Ti6CoSe2 (P-62m) | ML-r2SCAN | ΔE_f -0.69 eV per atom
orthorhombic SBO₄ (Amm2, no. 38) | ML-r2SCAN+U | shear elastic modulus 22.6 GPa